Surrogate-model predictions

{"formula": "GaAs", "sg": "F-43m", "case": "Pd migration by the interstitial mechanism, zinc-blende, charge 0", "xc": "surrogate r2SCAN meta-GGA", "migration barrier [eV]": 0.3}
{"formula": "β-gallium oxide", "sg": "C2/m", "case": "defect pair of lithium in an interstitial position and a gallium-on-oxygen antisite defect", "xc": "surrogate HSE06 hybrid DFT", "Eb (EF at midgap, energy released on pairing) [eV]": -0.87}
{"formula": "alpha-Al2O3", "sg": "R-3c", "case": "interstitial Be next to interstitial F", "xc": "ML-HSE06 hybrid DFT", "remark": "shallow levels aren't counted", "charge-state transition level (2+/3+) referenced to the VBM [eV]": 0.01}
{"formula": "BN (boron nitride)", "sg": "F-43m", "case": "defect pair of titanium on the boron site and arsenic on the nitrogen site", "xc": "surrogate HSE06 hybrid DFT", "Eb ((As_N-Ti_B)²⁺ from As_N⁺ + Ti_B⁺, energy released on pairing) [eV]": -0.48}
{"formula": "bixbyite yttrium oxide", "case": "defect pair of silicon on the yttrium site and scandium on the yttrium site", "xc": "estimated HSE06 hybrid DFT", "Eb (EF at midgap, energy released on pairing) [eV]": 0.33}
{"formula": "2H-molybdenum disulfide", "sg": "P63/mmc", "case": "defect pair of scandium on the molybdenum site and fluorine on the sulfur site", "xc": "ML-estimated HSE06 hybrid DFT", "remark": "shallow levels aren't counted", "charge-state transition level (2-/-) referenced to the VBM [eV]": 1.2}
{"formula": "zinc blende ZnTe", "case": "migration of the platinum interstitial, charge state 0", "xc": "surrogate HSE06 hybrid DFT", "migration barrier [eV]": 0.65}
{"formula": "rutile titanium dioxide", "case": "defect pair of hydrogen in an interstitial position and calcium on the titanium site", "xc": "ML-predicted HSE06 hybrid DFT", "Eb ((Ca_Ti-H_i)⁻ from Ca_Ti²⁻ + H_i⁺, energy released on pairing) [eV]": 0.15}
{"formula": "zinc blende boron arsenide", "case": "migration of the silicon interstitial, charge state +4", "xc": "ML-estimated r2SCAN meta-GGA", "migration barrier [eV]": 2.59}
{"formula": "zinc blende indium phosphide", "case": "indium-vacancy-assisted migration of indium-site manganese, charge state -1", "xc": "ML-predicted HSE06 hybrid DFT", "migration barrier [eV]": 1.95}
{"formula": "baddeleyite-type hafnium oxide", "case": "defect pair of a vacant hafnium site and copper on the hafnium site", "xc": "ML-estimated HSE06 hybrid DFT", "remark": "shallow levels aren't counted", "charge-state transition level (6-/5-) under the CBM [eV]": 2.65}
{"formula": "ZrSiO4", "sg": "I41/amd", "case": "I on O's site next to Y on Si's site", "xc": "ML-predicted HSE06 hybrid DFT", "remark": "shallow levels aren't counted", "charge-state transition level (+/2+) referenced to the VBM [eV]": 1.21}